Surrogate-model predictions

At the ML-r²SCAN+rVV10 level, I4/mmm La2BiO2(103) on P42/mnm FeGa3(101) (remark: this method failed a lab check: work of separation) shows a W_sep of 1.41 J/m^2.